amorphous Si63Ca37 oxynitride with 77% N by ML-DFT (r2SCAN) (remark: a learned potential made the glass) → ε(0) 11.2
LiGa2AlTe3 (space group P2/c) by ML-r2SCAN+rVV10 → B0 29.3 GPa
amorphous Ge22Se42Te36 by ML-r2SCAN+rVV10 (remark: a learned potential made the glass) → ΔE_form -0.07 eV/atom
Cu3VSe4 (space group P-43m), interstitial Se by ML-r2SCAN with HSE06 band edges (remark: further charges may be stable) → charge-state transition level (0/-) referenced to the VBM 1.34 eV